Estimated by a model fitted to DFT

4H-silicon carbide, C self-interstitial complexed with a Li interstitial defect | estimated HSE06 hybrid DFT (remark: shallow levels aren't counted) | charge-state transition level (0/-1) referenced to the VBM: 2.01 eV
monoclinic hafnium oxide, Al at the Hf position complexed with a Cu interstitial defect | ML-HSE06 hybrid DFT | Eb (energy cost of separating the pair) for Fermi energy at mid-gap: 1.09 eV
AlN (aluminum nitride), In at the Al position complexed with P at the N position | ML-estimated HSE06 hybrid DFT | Eb (energy cost of separating the pair) for Fermi energy at the valence band edge: 0.5 eV
beta-silicon nitride [P6_3/m, No. 176], Ca at the Si position complexed with O at the N position | estimated HSE06 hybrid DFT (remark: shallow levels aren't counted) | charge-state transition level (-1/-3) referenced to the VBM: 5.41 eV
theta-alumina, F at the O position complexed with Ge at the Al position | ML-predicted HSE06 hybrid DFT (remark: shallow levels aren't counted) | charge-state transition level (+2/0) referenced to the VBM: 3.88 eV
hexagonal La2O3 [P-3m1], Si on La's site next to interstitial Na | ML-HSE06 hybrid DFT | Eb (energy cost of separating the pair) for (Si_La-Na_i)^+2 from Si_La^+1 + Na_i^+1: 0.4 eV
ordered Hf0.5Zr0.5O2 [Pc, No. 7], Ga at the Hf position complexed with Na at the Zr position, ordered alloy phase | ML-predicted HSE06 hybrid DFT (remark: shallow levels aren't counted) | charge-state transition level (-2/-4) referenced to the VBM: 1.98 eV
β-gallium oxide [C2/m, No. 12], N interstitial migration, 5+ charge state | estimated r2SCAN meta-GGA | migration barrier: 1.84 eV
ZnTe [F-43m], Mo migration by the interstitial mechanism, zinc-blende, charge +1 | estimated r2SCAN meta-GGA | migration barrier: 1 eV
monoclinic ZrO2 [P21/c], Ba on Zr's site next to C on Zr's site | ML-estimated HSE06 hybrid DFT | Eb (energy cost of separating the pair) for (Ba_Zr-C_Zr)^+1 from Ba_Zr^0 + C_Zr^+1: 2.02 eV
zinc-blende GaAs [F-43m], Cl on As's site next to interstitial Li | surrogate HSE06 hybrid DFT | Eb (energy cost of separating the pair) for (Cl_As-Li_i)^-1 from Cl_As^0 + Li_i^+1 + 2 e⁻: 0.35 eV
rhombohedral lanthanum aluminate, Fe at the Al position complexed with Hf at the Al position | surrogate HSE06 hybrid DFT | Eb (energy cost of separating the pair) for Fermi energy at the valence band edge: -0.16 eV
HfSiO4 [I41/amd], Sc on Si's site next to Te on O's site | ML-predicted HSE06 hybrid DFT (remark: shallow levels aren't counted) | charge-state transition level (+4/+3) referenced to the VBM: 0.6 eV
CaF2 (calcium fluoride) [Fm-3m, No. 225], Mo at the Ca position complexed with a Be interstitial defect | ML-predicted HSE06 hybrid DFT | Eb (energy cost of separating the pair) for (Mo_Ca-Be_i)^+4 from Mo_Ca^+2 + Be_i^+2: -1.32 eV
Si (silicon), S on a lattice site complexed with a Na interstitial defect | estimated HSE06 hybrid DFT (remark: shallow levels aren't counted) | charge-state transition level (+1/0) referenced to the VBM: 1.04 eV
Ge (germanium), Mn on a lattice site complexed with Pd on a lattice site | surrogate HSE06 hybrid DFT (remark: shallow levels aren't counted) | charge-state transition level (0/-1) under the CBM: 0.45 eV